Calculated results with some random noise added

Ru (P63/mmc), Re migration by the vacancy mechanism, hcp, on Ru's site, paired with a vacancy of Ru by approximate DFT (r2SCAN) -> ΔEm for 3D migration 2.48 eV
bulk 2H-MoS2, Si diffusing interstitially, neutral charge state by approximate DFT (r2SCAN) -> migration energy barrier Em parallel to the (0 0 1) plane 0.85 eV
fcc Cu, diffusion of Cu-site Pd via Cu vacancies by approximate DFT (r2SCAN) -> ΔEm for 3D migration 0.67 eV
bixbyite Sc2O3, Mn diffusing interstitially, 2+ charge state, unpaired electrons: 5 by approximate DFT (r2SCAN) -> ΔEm for 3D migration 0.98 eV
bulk 2H-WS2, Zn diffusing interstitially, neutral charge state by approximate hybrid DFT (HSE06) -> migration energy barrier Em parallel to the (0 0 1) plane 0.98 eV
bixbyite Y2O3, Ni diffusing interstitially, neutral charge state by approximate DFT (r2SCAN) -> ΔEm for 3D migration 1.68 eV
β-Ga2O3, Li diffusing interstitially, 1+ charge state by approximate hybrid DFT (HSE06) -> migration barrier along [0 1 0] 0.07 eV
orthorhombic Si2N2O, Mn diffusing interstitially, 2+ charge state, unpaired electrons: 5 by approximate DFT (r2SCAN) -> migration barrier along [0 0 1] 0.69 eV
ZnS (F-43m), Ga migration by the interstitial mechanism, zinc-blende, charge +3 by approximate DFT (r2SCAN) -> ΔEm for 3D migration 2.3 eV
BN (F-43m), Zr migration by the interstitial mechanism, zinc-blende, charge +4 by approximate DFT (r2SCAN) (remark: In r2SCAN a form with the displaced host atom further from the guest, or the host further rearranged, lies up to 0.6 eV below the lowest compact form) -> ΔEm for 3D migration 4.25 eV
zincblende ZnTe, diffusion of Zn-site Mg via Zn vacancies, 2- charge state by approximate DFT (r2SCAN) -> ΔEm for 3D migration 1.2 eV
wurtzite ZnO, Mo diffusing interstitially, 3+ charge state, unpaired electrons: 3 by approximate hybrid DFT (HSE06) (remark: In r2SCAN a form with the displaced host atom further from the guest, or the host further rearranged, lies up to 0.2 eV below the lowest compact form) -> migration energy barrier Em parallel to the (0 0 1) plane 1.26 eV